Estimates, from a fitted model

# ML-estimated lattice constant c [Å]; ML-estimated highest phonon frequency [cm⁻¹]
trigonal Nd6MnAs2S14 (No. 143): 6.62, 394
hexagonal YbCuB (No. 189): 5.37, 542